Surrogate-model predictions

Formula	Functional	Remark	Work of separation [J/m^2]
Fm3̄m Pt(100)/Pnma NiGe(001) interface	estimated r2SCAN+rVV10	-	4.1
Fm-3m Ag(100) on P4/nmm ZrSiSe(001)	estimated r2SCAN+rVV10	-	0.85
Im3̄m Fe(110)/P2₁3 RuGe(100) interface	estimated r2SCAN+rVV10	this method failed a lab check: work of separation	3.73
Y(0001) on top of MoB(110) (α-MoB structure)	estimated r2SCAN+rVV10	this method has passed no lab check, and failed one on pairs that react	3.45
F4̄3m BeSe(110)/Fm3̄m SrCl₂(110) interface	estimated r2SCAN+rVV10	-	0.5
Fm3̄m Co₂FeAl(110)/Pnnm OsP₂(101) interface	estimated r2SCAN+rVV10	this method failed a lab check: work of separation	3.34
Pm3̄m SmRh(100)/I4̄2d AgAlSe₂(103) interface	estimated r2SCAN+rVV10	this method failed a lab check: work of separation	2.31
Ca(111) on top of W-terminated W₂B(001) (CuAl2 structure)	estimated r2SCAN+rVV10	this method has passed no lab check, and failed one on pairs that react	2.44
Cmcm NbB(010)/P3₁21 GeO₂(101̄1) interface	estimated r2SCAN+rVV10	this method failed a lab check: work of separation	3.35
Pm3̄m HoRh(111)/Fm3̄m NdS(100) interface	estimated r2SCAN+rVV10	-	1.98
I4/mcm V5Si3(110) on P-4m2 AlGaAs2(100) [zincblende (110)]	estimated r2SCAN+rVV10	this method failed a lab check: work of separation	2.62
I4/mmm VNi₃(001)/P2₁ HfZrO₄(001) [ferroelectric hafnia (100)] interface	estimated r2SCAN+rVV10	this method failed a lab check: work of separation	3.07
Fd-3m ZrMo2(100) on Pbcn Rh2O3(100)	estimated r2SCAN+rVV10	this method failed a lab check: work of separation	4.99
Cmcm TaB(010)/P6₃/mcm Ti₅Si₃(101̄1) interface	estimated r2SCAN+rVV10	-	5.13
Pm3̄m Ti₃AlC(100)/R32 Ni₃Se₂(101̄1) interface	estimated r2SCAN+rVV10	-	3.15
P3̄m1 SiTe₂(0001)/P2₁/c LaVO₄(010) interface	estimated r2SCAN+rVV10	this method failed a lab check: work of separation	0.24
P6₃/mmc AuSn(0001)/P6₃/mmc Tc(0001) interface	estimated r2SCAN+rVV10	-	2.98
I4̄3d Y₂C₃(100)/I4̄ ZnGa₂Se₄(001) interface	estimated r2SCAN+rVV10	this method failed a lab check: work of separation	2.59
P3₁21 AlPO₄(101̄0)/I4₁/a CaMoO₄(101) interface	estimated r2SCAN+rVV10	-	0.89
P6₃/mmc Ta₃AlC₂(0001)/Pm3̄m MgAu(111) interface	estimated r2SCAN+rVV10	-	3.03
I4/mcm V5Si3(100) on P6/mmm ScB2(10-11)	estimated r2SCAN+rVV10	-	4.14
F4̄3m VFeSb(110)/Fm3̄m PbF₂(110) interface	estimated r2SCAN+rVV10	-	1.18
Ta(110) on top of TiSi(210) (FeB structure)	estimated r2SCAN+rVV10	this method has passed no lab check, and failed one on pairs that react	4
Pnma MoGe₂(101)/Pm3̄m LuPd(100) interface	estimated r2SCAN+rVV10	-	3.57
Pm3̄m TiRu(111)/F4̄3m SiC(110) interface	estimated r2SCAN+rVV10	this method failed a lab check: work of separation	3.91
Pnma FeB(001) on Im-3m Fe(111)	estimated r2SCAN+rVV10	-	3.78
Cmcm BaPd(010)/Fm3̄m BaS(100) interface	estimated r2SCAN+rVV10	this method failed a lab check: work of separation	0.83
P6₃/mmc AuSn(0001)/Pm3̄m PrHg(100) interface	estimated r2SCAN+rVV10	-	3
Cmc2₁ Si₂N₂O(110)/Pbcn MgNb₂O₆(110) interface	estimated r2SCAN+rVV10	-	1.73
I4/mmm NbPd₃(112)/Fm3̄m SrCl₂(111) interface	estimated r2SCAN+rVV10	this method failed a lab check: work of separation	0.68
Im3̄m W(110)/P6/mmm HfB₂(101̄1) interface	estimated r2SCAN+rVV10	-	4.88
P6₃/mmc Cd(0001)/P2₁3 PtAl(100) interface	estimated r2SCAN+rVV10	-	1.73